| formula | symmetry | system | theory | remark | result |
|---|---|---|---|---|---|
| a-SiO2/a-HfO2 interface with Sr–Ce oxide interlayer (cation ratio 75:25) | - | - | ML-DFT (r2SCAN) | a learned potential made the glass; this method failed a lab check; the HfO2 is largely crystalline | Vt shift -0.912 V |
| LaSiBO5 stillwellite | P3_1 | niobium atom occupying a silicon lattice site (Nb_Si) | ML-hybrid DFT (HSE06) | further charges may be stable | charge-state transition level (0/−) referenced to the VBM 5.13 eV |
| PdPtMgAl | F-43m | - | ML-DFT (r2SCAN) | - | intraband plasma frequency 7.79 eV |
| Mg3Be6Ga8Al2N16 | P-3m1 | temperature: 300 | ML-DFT (r2SCAN) | - | r2SCAN-BTE orientationally averaged lattice thermal conductivity at room temperature in the isotopically pure limit 23.7 W/m-K |
| GeNa2V2O8 | P-3 | - | ML-DFT (r2SCAN) | - | me* 9.2 m_0 |
| CuNb2O6 | C2/m | - | ML-GW (G₀W₀@r²SCAN) | - | estimated electronic band gap 2.54 eV |
| YLa3Ca4 | P2_1/m | - | ML-DFT (r2SCAN) | - | K0 21.5 GPa |
| MnMg3SbF5 | P4/nbm | - | ML-r²SCAN+rVV10 | - | E_form -2.85 eV per atom |
| Ga2MgHfO6 | R3 | - | ML-hybrid DFT (HSE06) | - | electronic dielectric constant 3.75 |
| Tb4Zr2Hg3Ir6 | C2/c | - | ML-DFT (r2SCAN) | - | intraband plasma frequency 2.69 eV |
| Mg2SbN3(310) slab | Cmc2_1 | - | an ML model of the study of adsorption in HSE06+D4 (starting from r²SCAN's structures) | - | sulfur adsorption energy E_ads at the HSE06-D4 level -0.95 eV |
| SrF2(110)/Bi2In4S9(001) | - | - | ML-r²SCAN+rVV10 with HSE06 band edges | - | barrier height for holes going from SrF2 to Bi2In4S9 -3.80 eV |
| Mg14SnSi | P-6m2 | - | ML-DFT (r2SCAN) | - | modulus of rigidity (G) 20.1 GPa |
| BaHo3(OH)10F·H2O | P1 | - | ML-hybrid DFT (HSE06) | - | electronic dielectric constant 2.73 |
| AgNb2RhO6 | R3 | - | ML-hybrid DFT (HSE06) | - | electronic dielectric constant 7.29 |
| Rb8Cd3HgCl16 | F222 | - | ML-DFT (r2SCAN) | - | electronic part of the relative permittivity at the r²SCAN level 2.61 |
| Pb5MgSb2Hf2O15 | Cm | - | ML-hybrid DFT (HSE06) | - | estimated electronic band gap 3.49 eV |
| amorphous Zr90Y10 oxynitride with 50% N | - | - | ML-DFT (r2SCAN) | a learned potential made the glass | dielectric constant κ (static) 28.6 |
| MgZr3In2 | P4/mmm | - | ML-DFT (r2SCAN) | - | estimated electronic band gap 0.00 eV |
| amorphous B53Mo47 oxide | - | - | ML-DFT (r2SCAN) | a learned potential made the glass | dielectric constant κ (static) 7.8 |
| Y2Mo4S15 | P21/c | Mo on Y's site | ML-hybrid DFT (HSE06) | further charges may be stable | charge-state transition level (0/−) referenced to the VBM 1.57 eV |
| Ca9Zn2O10(OH)F | P2/m | - | ML-r²SCAN+rVV10, without spin-orbit coupling, over all directions | - | me* 0.58 m_0 |
| Ir3Ag on amorphous HfO2 | - | - | ML-DFT (r2SCAN) | a learned potential made the glass; this method failed a lab check | metal gate effective work function 4.35 eV |
| amorphous Si49Y26Ta25 oxide | - | - | ML-DFT (r2SCAN) | a learned potential made the glass | estimated gap with tail states 4.08 eV |